The ML-estimated high-frequency dielectric constant of K8Fe2O7 (P21/c) is usually quoted as 2.34.